Machine-learning estimates, not calculations

Task: estimate the ML-r2SCAN+rVV10 result for Fd-3m LaNi2(111) on Fm-3m Ni(100).
Answer: work of separation 3.3 J/m²

Task: estimate the ML-r2SCAN+rVV10 result for P21/m ZrTe3(001) on Fm-3m HfO2(110) (remark: this method failed a lab check: work of separation).
Answer: work of separation 0.47 J/m²

Task: estimate the ML-r2SCAN+rVV10 result for Li3NbO4(110)/BaSnO3(110).
Answer: work of separation 0.99 J/m²

Task: estimate the ML-r2SCAN+rVV10 result for Au(111)/KCl(110) (rock salt type) (remark: this method failed a lab check: a work of adhesion's change between two substrates).
Answer: work of separation 0.44 J/m²